# ML estimates for possibly hypothetical materials (not first-principles results)

| compound | space group | functional | predicted band gap E_g [eV] |
|---|---|---|---|
| Ca2Nb2O7 | Cmcm | ML-GW (G₀W₀@r2SCAN) | 4.35 |
| (C12H14N2)Au2 | P-1, #2 | ML-r2SCAN+rVV10 | 2.80 |